{"formula": "CaMnTe2", "sg": "P-4m2, tetragonal", "case": "Te vacancy (V_{Te}) diffusion, ion charge: -2, path: the easiest", "xc": "ML-r²SCAN on a learned potential's paths", "barrier height for migration [eV]": 0.7}
{"formula": "Ca3Al3SbSi2S14", "sg": "P321", "case": "Ca migration by the interstitial mechanism, charge: 2, path: the easiest", "xc": "ML-r²SCAN on a learned potential's paths", "barrier height for migration [eV]": 0.6}